Estimated by a model fitted to DFT

Calculations on a complex of S at a site normally held by C and substitutional Re on the C site at nearest-neighbour separation in 4H-SiC with ML-predicted HSE06 (remark: shallow levels aren't counted) yield a transition level for +2/+1 relative to the VBM of 1.9 eV.
With ML-predicted HSE06, we obtain for a complex of In in place of one Hf atom and a K_i interstitial in monoclinic HfO2 a binding energy when E_F lies at mid-gap of 0.54 eV.